## AgZr4Se8 (R-3m)
ML-r²SCAN+rVV10 results
vibrational free energy F$_{vib}$ at T = 600 K: -190 meV/atom

## TaPdAl$_{2}$ (No. 123)
ML-r²SCAN results
lightness (L*): 77.8